{"compound": "CsRb2Ag2Cl7", "space_group": "I4/mmm", "method": "ML-r2SCAN+rVV10", "plasma frequency [eV]": 2.39}
{"compound": "Mg10Ni5Sc4O21", "space_group": "C2/c", "method": "ML-r2SCAN+U", "energy of formation [eV per atom]": -2.78}
{"compound": "InP–In₀.₄₃₇₅Al₀.₅₆₂₅As heterointerface on In₀.₆₂₅Ga₀.₃₇₅P(001)", "method": "ML-HSE06 with spin–orbit coupling", "remark": "this method failed a lab check", "hole barrier from the first layer into the second [eV]": -0.15}
{"compound": "cubic K₂O(110) deposited on HfO₂(011) [Pbca]", "method": "ML-r2SCAN+rVV10", "remark": "this method failed a lab check", "work of separation [J/m²]": 1.99}
{"compound": "In₀.₄₃₇₅Al₀.₅₆₂₅As₀.₂₅Sb₀.₇₅–In₀.₄₃₇₅Al₀.₅₆₂₅As₀.₁₈₇₅Sb₀.₈₁₂₅ heterointerface on InAs(001)", "method": "ML-HSE06 with spin–orbit coupling", "remark": "this method failed a lab check", "electron barrier from the first layer into the second [eV]": 0.07}
{"compound": "orthorhombic PdSi(101) deposited on cubic BN(110)", "method": "ML-r2SCAN+rVV10", "remark": "this method failed a lab check", "work of separation [J/m²]": 0.95}
{"compound": "TlAg4S3", "space_group": "P4/mmm", "system": "(421) surface", "method": "ML-DFT (r2SCAN)", "adsorption energy of O by r2SCAN [eV]": 2.08}
{"compound": "Sc₃SeTe₂", "space_group": "R-3m", "method": "ML-DFT (r2SCAN)", "resistivity at 300 K [μΩ cm]": 65}
{"compound": "AuGaV₂", "space_group": "P4/mmm", "method": "ML-DFT (r2SCAN)", "plasma frequency [eV]": 3.89}
{"compound": "Co₂OZn", "space_group": "C2/m", "method": "ML-DFT (r2SCAN)", "shear modulus [GPa]": 57}
{"compound": "KBO₂ (potassium metaborate)", "space_group": "I-42d", "system": "(110) facet", "method": "ML-DFT (r2SCAN)", "ionization potential [eV]": 4.61}
{"compound": "cubic Fe(100) deposited on rhombohedral GeTe(11-20)", "method": "ML-r2SCAN+rVV10", "remark": "this method failed a lab check", "work of separation [J/m²]": 2.22}
{"compound": "BDy₃O₉W", "space_group": "P6₃", "method": "ML-DFT (r2SCAN)", "electronic permittivity": 4.10}
{"compound": "In", "space_group": "I4/mmm", "system": "dilute Ag solute", "method": "ML-DFT (r2SCAN)", "heat of solution from its element [eV]": 0.30}
{"compound": "CrLaMoO₆Pb(201) surface", "space_group": "C222", "method": "ML-DFT (r2SCAN)", "surface energy [J/m²]": 1.18}
{"compound": "Ba₂Dy₆Pd₁₂SrY₃", "space_group": "Imm2", "method": "ML-DFT (r2SCAN)", "bulk modulus [GPa]": 67}